All results below come from a machine-learned surrogate that estimates what the named method would give; none is a calculation or measurement. Some random noise has been added.

Result for a Taᵢ-Br_{N} pair in zincblende BN, estimated DFT-HSE06 level, binding energy for neutral pair from neutral constituents (positive = bound): about 0.1 eV.
With exchange and correlation described by estimated DFT-HSE06, the binding energy (positive if they attract) (between neutral defects) for C on O's site next to interstitial S in HfO2 (Pca21) is about 2.7 eV.
Within estimated DFT-HSE06, the complex binding energy (neutral defects, positive means attraction) for interstitial Li next to interstitial Ru in zinc-blende InP (F-43m) comes to 0.8 eV.
For Cl on O's site next to Sb on O's site in hexagonal La2O3 (P-3m1), the estimated DFT-HSE06 binding energy of the complex (energy cost of separating the pair) for neutral pair from neutral constituents is about 2.3 eV.
Question: For the (Pdᵢ–S_O) defect complex in alpha-Al₂O₃, what is the pairing energy (energy released on pairing) for neutral defects in estimated DFT-HSE06? Answer: about 0.66 eV.
The binding energy (positive if they attract) (between neutral defects) obtained with estimated DFT-HSE06 for Be on In's site next to interstitial Au in CuAu-I ordered InGaAs2 (P-4m2, an ordered alloy) is 1.11 eV.
For a defect pair of a substitutional gold impurity at the tungsten site and a substitutional beryllium impurity at the tungsten site (Au_W–Be_W) in 2H-tungsten disulfide (P6_3/mmc), we find the estimated DFT-HSE06 E_b (positive = bound) for neutral pair from neutral constituents to be 1.1 eV.
With estimated DFT-HSE06, the binding energy (neutral pair from neutral constituents, energy cost of separating the pair) for the N_i–Nb_i center in A-lanthana is 5.4 eV.
At the estimated DFT-HSE06 level, the association energy (energy cost of separating the pair) for neutral pair from neutral constituents for the (O_i–W_i) defect complex in theta-Al2O3 is 5.2 eV.
This section concerns the hydrogen–tungsten complex (H_P–W_i) in InP, whose binding energy (neutral defects, positive = bound) in estimated DFT-HSE06 is 2.2 eV.
What does estimated DFT-HSE06 give for the pairwise binding energy of an added Hf atom on top of the layer next to an extra vanadium atom on the monolayer in monolayer MoS2 (remark: all defects neutral)? 0.3 eV.
Based on estimated DFT-HSE06, the E_bind for neutral pair from neutral constituents (energy released on pairing) for a complex of an interstitial Mn atom and a Bi atom occupying an O lattice site in rutile SnO₂ (P4₂/mnm, No. 136) is estimated at 0.4 eV.
The value we adopt for the estimated DFT-HSE06 binding energy for neutral defects (positive = bound) of As on Se's site next to Ga on W's site in 2H-WSe2 (P63/mmc) is 0.25 eV.
Question: For a complex of a substitutional Be impurity at the Ge site and the vanadium interstitial in rutile GeO2 (P42/mnm), what is the E_b (energy cost of separating the pair) for neutral defects in estimated DFT-HSE06? Answer: 7.0 eV.
